{"formula": "TaTiGaW₄C₄", "sg": "C2, #5", "case": "(201̄) surface plane", "xc": "ML-DFT-r2SCAN", "surface energy per unit area [J/m2]": 2.11}
{"formula": "Pa₅Ti₂Mo₃N₁₅", "sg": "R3̄, #148", "case": "(21̄1̄3) surface plane", "xc": "ML-DFT-r2SCAN", "surface energy per unit area [J/m2]": 1.53}